## melt-quenched amorphous 67TiO2–33TeO2 (mol%)
ML-r²SCAN+rVV10 results
remark: a learned potential made the glass
ρ: 4.51 g/cm^3

## a-Co69Y24Si7
ML-r2SCAN results
remark: a learned potential made the glass
ρ: 6.84 g/cm^3

## amorphous B41Si33Zr26 oxynitride with 47% N
ML-r²SCAN+rVV10 results
remark: a learned potential made the glass
ρ: 3.34 g/cm^3

## melt-quenched amorphous 44.1Ta2O5–13.4Bi2O3–25.2ZnO–17.3TiO2 (mol%)
ML-r²SCAN+rVV10 results
remark: a learned potential made the glass
ρ: 7.45 g/cm^3